According to ML-r²SCAN+SOC, MgTiPtZn (F-43m) has a r2SCAN band gap with spin-orbit coupling of 0.53 eV. At the ML-DFT-r2SCAN level, CuAsSe4 (C2/c) shows a zero-point energy (ZPE) of 26.7 meV atom⁻¹. At the ML-DFT-r2SCAN level, intermetallic Y4FeAu (C2/c) shows a total magnetic moment per atom of 0.007 μ_B/atom. At the ML-DFT-r2SCAN level, Mo3H2N (P4_132) shows an interband part of Im ε(ω) at a photon energy of 0.5 eV of 75. At the ML-r²SCAN+rVV10 level, GeP3Te6 (P2_1/m) shows a SOC-corrected cohesive energy of 2.73 eV per atom. At the ML-GW (G0W0@r²SCAN) level, Ra4SbPO (I4mm) shows an estimated minimum direct band gap of 1.51 eV. At the ML-DFT-r2SCAN level, intermetallic LaPd2Al10 (Cmcm) shows a reflectivity for light of wavelength 633 nm of 69.4 %. According to ML-DD-RSH-CAM, a Ni antisite on the Hg site (NiHg) in nickel mercury iron sulfide (Ni2HgFeS4) (Pmn2_1) (remark: further charges may be stable) has an Ec − ε(0/-1) of 0.46 eV.